About these data: all values are estimated by a machine-learned model of the named method and are neither calculated nor measured. Some random noise has been added.

At the ML-HSE06 hybrid DFT level, the incremental binding energy (separate cluster and interstitial minus the combined complex, all neutral) for the Au_i defect attached to a monovacancy with three N substituted in its first shell in diamond-cubic Ge (Fd-3m) is about 3.3 eV.
Checked the ML-HSE06 hybrid DFT E_bind (neutral defects, positive means attraction) for the B-Ta pair (BGe–TaGe) in germanium and got 1.3 eV.
If ML-HSE06 hybrid DFT is used for In at a substitutional site complexed with W at an interstitial site (In<sub>Ge</sub>–W<sub>i</sub>) in germanium, the resulting binding energy of the complex (energy released on pairing) for neutral pair from neutral constituents is 1.3 eV.
Method: ML-HSE06 hybrid DFT; property: incremental binding energy (separate cluster and interstitial minus the combined complex, all neutral); structure: an interstitial F atom added to a cluster of two Sn substituted next to a vacancy in α-germanium; value: about 1.8 eV.
